Surrogate-model predictions

Compound  Method  Remark  Separation work [J m-2]
film of Fe(100) on Ta$_2$O$_5$(100)  ML-predicted r2SCAN+rVV10  this method failed a lab check: work of separation  1.8
film of Ta$_3$Al$_2$C(110) on ScAl$_3$(110)  ML-predicted r2SCAN+rVV10  -  3.5
P63/mmc Ti2GaC(0001) on C2/c Nb2O5(100)  ML-predicted r2SCAN+rVV10  this method failed a lab check: work of separation  4.4
film of Nb$_4$N$_5$(100) on PdSi(101)  ML-predicted r2SCAN+rVV10  -  2
Fd-3m ZrMo2(111) on C2/c Ta2O5(100)  ML-predicted r2SCAN+rVV10  this method failed a lab check: work of separation  2.6
film of YPt$_3$(110) on CuGaO$_2$(01$\bar{1}$2)  ML-predicted r2SCAN+rVV10  this method failed a lab check: work of separation  1.7
film of bcc W(110) on Te$_3$SeO$_8$(001)  ML-predicted r2SCAN+rVV10  this method failed a lab check: work of separation  2.1
film of FePt(101) on InNbO$_4$(010)  ML-predicted r2SCAN+rVV10  this method failed a lab check: work of separation  1.3